formula; method; result
orthorhombic CaZrO3(001)/rock-salt MgO(100); ML-r2SCAN+rVV10 with HSE06 band edges; Ev(CaZrO3) - Ev(MgO) -0.52 eV
pyrite-type RuSe2(100)/cubic ZnS(110); ML-r2SCAN+rVV10 with HSE06 band edges; Ev(RuSe2) - Ev(ZnS) 0.50 eV